Surrogate-model predictions

Pbam Ru5Si3(010) on P63mc GaN(10-10) was studied in ML-r²SCAN+rVV10 (remark: this method failed a lab check: work of separation), where its work per unit area to separate the interface into two free surfaces equals 2.49 J m-2. cubic PbS(111) on top of orthorhombic SrV2O6(100) was studied in ML-r²SCAN+rVV10, where its work per unit area to separate the interface into two free surfaces equals 0.34 J m-2. P4/mmm FePt(100) on Pnnm PtGe2(010) was studied in ML-r²SCAN+rVV10, where its work per unit area to separate the interface into two free surfaces equals 3 J m-2. Within ML-r²SCAN+rVV10, hexagonal PtSn(10-10) on top of cubic LaMg(110) is found to have a work per unit area to separate the interface into two free surfaces of 2.75 J m-2. rhombohedral NiS(02-21) on top of hcp Os(10-10) was studied in ML-r²SCAN+rVV10, where its work per unit area to separate the interface into two free surfaces equals 3.11 J m-2. Within ML-r²SCAN+rVV10, TiSi2(010) (Cmcm) on top of orthorhombic CaCl2(010) (remark: this method failed a lab check: work of separation) is found to have a work per unit area to separate the interface into two free surfaces of 0.6 J m-2. Fm-3m PtSn2(110) on Pm-3m MgAu(110) was studied in ML-r²SCAN+rVV10, where its work per unit area to separate the interface into two free surfaces equals 1.69 J m-2. hexagonal SrPd5(11-21) on top of monoclinic InTaO4(010) was studied in ML-r²SCAN+rVV10 (remark: this method failed a lab check: work of separation), where its work per unit area to separate the interface into two free surfaces equals 1.5 J m-2.